- Nb2AlC on Si(111): ML-r2SCAN with HSE06 band edges (remark: this method failed a lab check) n-type Schottky barrier 0.31 eV
- RuSiSe (space group P21/c), (10-2) surface: ML-r2SCAN+rVV10 surface energy γ 1.44 J m-2
- MgPt$_{3}$(CrO$_{4}$)$_{6}$ (space group R3, no. 146), T = 300 K: ML-DFT-r2SCAN lattice thermal conductivity without isotope scattering 1.95 W/(m·K)
- TiNiIrAl (space group Immm, no. 71): ML-DFT-r2SCAN compression modulus 211 GPa